Surrogate-model predictions for real and hypothetical materials (not calculations):

Task: estimate the ML-r²SCAN result for Sr₅Ru₂N₆ (C2/c).
Answer: estimated bandgap 0.0 eV

Task: estimate the ML-r2SCAN+rVV10 result for NaBr(100) [Fm3̄m]/AuZn(100) [Pm3̄m], fit 2 (remark: this method failed a lab check).
Answer: work of separation 0.5 J/m2

Q: What does ML-r²SCAN give for the Cu host with Re solute at T = 750 K?
A: The segregation free energy at grain boundaries (ΔF_seg) is -0.3 eV.

Task: estimate the ML-r2SCAN+rVV10 result for 2L-PdSeS (remark: this method failed a lab check).
Answer: work of separation 0.41 J/m2

Task: estimate the ML model of a dielectric-dependent hybrid+SOC result for a Ba₀.₅Pb₀.₅HfO₃/CaSnO₃ heterostructure, (001) orientation, at the in-plane lattice constant of SrTiO₃ (remark: this method failed a lab check).
Answer: conduction band offset Ec(CaSnO₃) − Ec(Ba₀.₅Pb₀.₅HfO₃) 0.0 eV

Q: What does ML-r2SCAN+rVV10 with HSE06 band edges give for Fm-3m Cu(110) on Fm-3m ThO2(111) (remark: this method failed a lab check)?
A: The n-SBH is 2.2 eV.

Q: What does ML-r2SCAN with hybrid band edges give for 4H-SiC with a Si₀.₇Ta₀.₃O₂.₁₅ overlayer (remark: a learned potential made the glass; this method failed a lab check)?
A: The electron tunneling barrier is 1.5 eV.

Task: estimate the ML-r2SCAN+rVV10 result for BeSO₄ (P3₁21).
Answer: r2SCAN-BTE orientationally averaged lattice thermal conductivity at 300 K in the isotopically pure limit 7 W/(m·K)

Q: What does ML-r²SCAN give for a neutral O vacancy (Vac_O) in Zn₂V₂O₇ (Fdd2) (O-rich)?
A: The formation energy E_f is 3.7 eV.

Task: estimate the ML-r2SCAN+rVV10 with HSE06 band edges result for Si(111) [Fd3̄m] contacted by CuAu(110) [P4/mmm] (remark: this method failed a lab check).
Answer: n-SBH 0.7 eV

Q: What does ML-r2SCAN+U give for Bi₃GaO₇(100) (P2₁) (from the bulk band edges)?
A: The ionization potential is 5.3 eV.

Q: What does ML-evGW0 give for zinc blende SnSi?
A: The estimated bandgap is 1.1 eV.

Q: What does ML-r2SCAN+rVV10 give for C(100) [Fd3̄m]/Ti₂O₃(011̄2) [R3̄c] (remark: this method failed a lab check)?
A: The work of separation is 3.6 J/m2.

Task: estimate the ML-r²SCAN result for a-Y₂O₃-SiO₂-La₂O₃-ZrO₂ (molar ratio 32.9:56.2:4.1:6.8) (remark: a learned potential made the glass).
Answer: static dielectric constant ε0 13

Q: What does ML-r2SCAN+rVV10 with HSE06 band edges give for Y₂SiO₅(201̄) [C2/c] contacted by PdSb₂(100) [Pa3̄] (remark: this method failed a lab check)?
A: The n-SBH is 3.0 eV.

Q: What does ML-r²SCAN give for Sr3Al3Si2SbS14 (P321)?
A: The static dielectric constant κ is 12.